formula, symmetry, theory, remark, result
hexagonal Sm(0001)/monoclinic Lu2WO6(001) contact, -, ML-r2SCAN+rVV10 with HSE06 band edges, this method failed a lab check; 4f levels left out, ΦBn 0.51 eV
Ca2MnNbO6, "P-1, no. 2", ML-r2SCAN+U, -, shear modulus G 81 GPa
Si0.78Ca0.22OxNy glass (N/(N+O) = 0.17), -, ML-r2SCAN+rVV10, a learned potential made the glass, elastic modulus 86 GPa
Mn2GaSi, "P4/mmm, no. 123", ML-r2SCAN, -, estimated Eg 0.00 eV